Properties predicted by machine learning for real and hypothetical materials.

1. Y (0001)/molybdenum disilicide-structured WSi2 (110): ML-r²SCAN+rVV10 (remark: this method failed a lab check) ideal work of separation 3.4 J/m2
2. Pd (001)/Si3N4 (10−10) (β-silicon nitride type): ML-r²SCAN+rVV10 (remark: this method failed a lab check) ideal work of separation 2.6 J/m2
3. W (110)/matlockite-structured LaOCl (001): ML-r²SCAN+rVV10 (remark: this method failed a lab check) ideal work of separation 0.6 J/m2
4. CoAl (110)/ThH2-structured Pt2Si (100): ML-r²SCAN+rVV10 (remark: this method failed a lab check) ideal work of separation 3.5 J/m2
5. Al3Sc(111) on O-ended PdCoO2(0001) (delafossite structure): ML-r²SCAN+rVV10 (remark: this method failed a lab check) ideal work of separation 4.2 J/m2
6. Zr (0001)/rock salt-structured TaC (001): ML-r²SCAN+rVV10 (remark: this method failed a lab check) ideal work of separation 3.6 J/m2
7. Ru(0001) on TeO2(101) (paratellurite structure): ML-r²SCAN+rVV10 (remark: this method failed a lab check) ideal work of separation 1.5 J/m2
8. Ir(001) on NaTaO3(120) (orthorhombic perovskite structure): ML-r²SCAN+rVV10 (remark: this method failed a lab check) ideal work of separation 1.3 J/m2
9. Al (001)/molybdite-structured MoO3 (100): ML-r²SCAN+rVV10 (remark: this method failed a lab check) ideal work of separation 2.3 J/m2
10. Bi (0001)/cubic perovskite-structured SrVO3 (110): ML-r²SCAN+rVV10 (remark: this method failed a lab check) ideal work of separation 0.4 J/m2
11. Be(0001) on Na2O(111) (antifluorite structure): ML-r²SCAN+rVV10 (remark: this method failed a lab check) ideal work of separation 0.6 J/m2
12. Cd (0001)/bixbyite-structured Sc2O3 (110): ML-r²SCAN+rVV10 (remark: this method failed a lab check) ideal work of separation 0.7 J/m2
13. Ba (110)/TiO2 (110) (brookite type): ML-r²SCAN+rVV10 (remark: this method failed a lab check) ideal work of separation 2.0 J/m2
14. Ir (001)/Mg-ended cubic perovskite-structured KMgF3 (001): ML-r²SCAN+rVV10 (remark: this method failed a lab check) ideal work of separation 0.6 J/m2
15. Al (111)/Ti-ended Mn5Si3-structured Ti5Si3 (10−11): ML-r²SCAN+rVV10 (remark: this method failed a lab check) ideal work of separation 2.9 J/m2
16. Ta (110)/rock salt-structured HfN (110): ML-r²SCAN+rVV10 (remark: this method failed a lab check) ideal work of separation 4.2 J/m2
17. Ru (0001)/ruthenium diboride-structured OsB2 (210): ML-r²SCAN+rVV10 (remark: this method failed a lab check) ideal work of separation 4.2 J/m2
18. Ga (010)/matlockite-structured LaOBr (001): ML-r²SCAN+rVV10 (remark: this method failed a lab check) ideal work of separation 0.2 J/m2
19. K (110)/wolframite-structured InTaO4 (010): ML-r²SCAN+rVV10 (remark: this method failed a lab check) ideal work of separation 1.0 J/m2
20. CuZn (110)/rutile-structured IrO2 (101): ML-r²SCAN+rVV10 (remark: this method failed a lab check) ideal work of separation 2.4 J/m2
21. Au (111)/Al-ended 211 MAX-structured Ti2AlN (0001): ML-r²SCAN+rVV10 (remark: this method failed a lab check) ideal work of separation 3.1 J/m2
22. CuAu (101)/rhenium diboride-structured ReB2 (11−20): ML-r²SCAN+rVV10 (remark: this method failed a lab check) ideal work of separation 3.5 J/m2
23. Bi (0001)/rhombohedral perovskite-structured LaAlO3 (10−10): ML-r²SCAN+rVV10 (remark: this method failed a lab check) ideal work of separation 0.3 J/m2
24. Ca (111)/zabuyelite-structured Li2CO3 (001): ML-r²SCAN+rVV10 (remark: this method failed a lab check) ideal work of separation 0.4 J/m2
25. Zn (0001)/Al-ended 211 MAX-structured Nb2AlC (0001): ML-r²SCAN+rVV10 (remark: this method failed a lab check) ideal work of separation 2.0 J/m2
26. Pd(001) on NiGe(111) (MnP structure): ML-r²SCAN+rVV10 (remark: this method failed a lab check) ideal work of separation 3.5 J/m2
27. Sb (0001)/Sr-ended orthorhombic perovskite-structured SrHfO3 (101): ML-r²SCAN+rVV10 (remark: this method failed a lab check) ideal work of separation 0.4 J/m2
28. Ga (010)/spinel-structured MgGa2O4 (001): ML-r²SCAN+rVV10 (remark: this method failed a lab check) ideal work of separation 0.6 J/m2
29. Pd (001)/B-ended aluminium diboride-structured ZrB2 (0001): ML-r²SCAN+rVV10 (remark: this method failed a lab check) ideal work of separation 4.9 J/m2
30. CuPd (110)/Si-ended W5Si3-structured W5Si3 (110): ML-r²SCAN+rVV10 (remark: this method failed a lab check) ideal work of separation 3.5 J/m2
31. CoAl (110)/delafossite-structured PtCoO2 (01−12): ML-r²SCAN+rVV10 (remark: this method failed a lab check) ideal work of separation 2.8 J/m2
32. Pt(111) on V-ended V2AlC(0001) (211 MAX structure): ML-r²SCAN+rVV10 (remark: this method failed a lab check) ideal work of separation 6.1 J/m2